At the ML-r2SCAN+rVV10 level, melt-quenched amorphous Ga–Ta–O–N (35.1 at.% Ga, 4.8 at.% Ta, 51.1 at.% O and 9 at.% N) (remark: a learned potential made the glass) shows a ρ of 5.80 g cm⁻³. At the ML-r2SCAN+rVV10 level, amorphous Ta57W38Ge5 oxide (remark: a learned potential made the glass) shows a ρ of 6.33 g cm⁻³. At the ML-r²SCAN level, amorphous W64Co36 (remark: a learned potential made the glass) shows a ρ of 16.30 g cm⁻³. According to ML-r2SCAN+rVV10, melt-quenched amorphous Si–Al–Hf–O–N (25.4 at.% Si, 9.1 at.% Al, 1.8 at.% Hf, 54.8 at.% O and 8.9 at.% N) (remark: a learned potential made the glass) has a ρ of 2.88 g cm⁻³. According to ML-r2SCAN+rVV10, amorphous La54Ti37S5Pb4 oxide (remark: a learned potential made the glass) has a ρ of 5.51 g cm⁻³. According to ML-r2SCAN+rVV10, melt-quenched amorphous AgGePS (atomic ratio Ag:Ge:P:S = 19:26:6:49) (remark: a learned potential made the glass) has a ρ of 4.28 g cm⁻³. At the ML-r2SCAN+rVV10 level, melt-quenched amorphous Ti–Al–La–O (15.2 at.% Ti, 11.8 at.% Al, 10 at.% La and 63 at.% O) (remark: a learned potential made the glass) shows a ρ of 4.51 g cm⁻³. At the ML-r2SCAN+rVV10 level, melt-quenched amorphous TeSe (atomic ratio Te:Se = 18:82) (remark: a learned potential made the glass) shows a ρ of 4.56 g cm⁻³. According to ML-r2SCAN+rVV10, melt-quenched amorphous GeSiSeS (atomic ratio Ge:Si:Se:S = 20:12:39:29) (remark: a learned potential made the glass) has a ρ of 3.21 g cm⁻³. According to ML-r2SCAN+rVV10, melt-quenched amorphous Zr–Al–Y–O (19.2 at.% Zr, 11.9 at.% Al, 5.1 at.% Y and 63.8 at.% O) (remark: a learned potential made the glass) has a ρ of 4.83 g cm⁻³. At the ML-r2SCAN+rVV10 level, amorphous In66Ga20Sn14 oxide (remark: a learned potential made the glass) shows a ρ of 6.58 g cm⁻³. According to ML-r2SCAN+rVV10, melt-quenched amorphous GeSbTeSe (atomic ratio Ge:Sb:Te:Se = 14:23:18:45) (remark: a learned potential made the glass) has a ρ of 5.02 g cm⁻³. According to ML-r2SCAN+rVV10, melt-quenched amorphous Ti–Nb–Sc–O (23 at.% Ti, 6.6 at.% Nb, 3.3 at.% Sc and 67.2 at.% O) (remark: a learned potential made the glass) has a ρ of 4.13 g cm⁻³. At the ML-r²SCAN level, a-CrW (atomic ratio Cr:W = 82:18) (remark: a learned potential made the glass) shows a ρ of 9.50 g cm⁻³. At the ML-r2SCAN+rVV10 level, melt-quenched amorphous Sc–Nb–Y–O (24.3 at.% Sc, 6.7 at.% Nb, 6.3 at.% Y and 62.7 at.% O) (remark: a learned potential made the glass) shows a ρ of 4.42 g cm⁻³. According to ML-r2SCAN+rVV10, melt-quenched amorphous AsSbS (atomic ratio As:Sb:S = 22:42:36) (remark: a learned potential made the glass) has a ρ of 4.71 g cm⁻³. According to ML-r2SCAN+rVV10, melt-quenched amorphous AlAgSnTe (atomic ratio Al:Ag:Sn:Te = 28:20:9:43) (remark: a learned potential made the glass) has a ρ of 5.61 g cm⁻³. At the ML-r2SCAN+rVV10 level, melt-quenched amorphous Si–Ca–O–N (34.3 at.% Si, 6 at.% Ca, 29.8 at.% O and 29.8 at.% N) (remark: a learned potential made the glass) shows a ρ of 2.78 g cm⁻³. According to ML-r2SCAN+rVV10, melt-quenched amorphous Si–Ti–Al–P–O (14.6 at.% Si, 9.9 at.% Ti, 6.8 at.% Al, 2.7 at.% P and 66 at.% O) (remark: a learned potential made the glass) has a ρ of 2.70 g cm⁻³. According to ML-r2SCAN+rVV10, melt-quenched amorphous CoGeAs (atomic ratio Co:Ge:As = 54:34:12) (remark: a learned potential made the glass) has a ρ of 7.84 g cm⁻³. At the ML-r²SCAN level, a-CoWBP (atomic ratio Co:W:B:P = 75:9:7:9) (remark: a learned potential made the glass) shows a ρ of 9.79 g cm⁻³. According to ML-r2SCAN+rVV10, melt-quenched amorphous GeSbTe (atomic ratio Ge:Sb:Te = 43:15:42) (remark: a learned potential made the glass) has a ρ of 5.60 g cm⁻³. According to ML-r2SCAN+rVV10, melt-quenched amorphous Si–Al–B–O (24.6 at.% Si, 9.1 at.% Al, 1.4 at.% B and 64.9 at.% O) (remark: a learned potential made the glass) has a ρ of 2.32 g cm⁻³. According to ML-r2SCAN+rVV10, amorphous Sb38Hf26Al24Zr12 oxide (remark: a learned potential made the glass) has a ρ of 6.27 g cm⁻³.